Estimates, from a fitted model

For each compound: ML-estimated formation enthalpy [eV/atom]; ML-estimated bulk modulus [GPa]
Na₂H₂SeO₅ | -1.38 29
Ta2C0.043N0.817 | -0.87 290
BrN | 0.23 7.5
RbBrCl₂ | -1.22 10
Ag₂Mo | 0.28 140
Ti₀.₂₇V₁.₇₃O₃ | -2.66 200
La₄P₃ | -1.51 78
HoMn₁₂ | -0.06 120
Sn₃Si | 0.02 55
ScBr₃ (scandium bromide) | -1.99 15
BeAlPt₂ [No. 225] | -0.85 230
SnS₁.₈₄O₀.₁₆ | -0.59 33
Ti3Sn [Pm-3n] | -0.38 110
ZrAu | -0.59 140
SiNiAs₆O₁₈ | -1.58 68
TiV₂O₇ | -2.61 58
Ca₃SiSe₄Br₂ | -1.74 32
KNi₂Tl₉ | -0.01 36
V₂FeC | -0.36 220
Cs₂KLaCl₆ | -2.47 16
Cs₂NaNdBr₆ | -2.17 16
TbSi₃Pt₈ | -0.85 220
K₂GeO₃ (potassium metagermanate) | -2.08 47
VAl₁.₅Cu₀.₅ [No. 194] | -0.31 130